Task: estimate the ML-r2SCAN with HSE06 band edges result for Zr2Pd on Ga2AsP(001) (remark: this method failed a lab check).
Answer: E_c − E_F at the interface 0.87 eV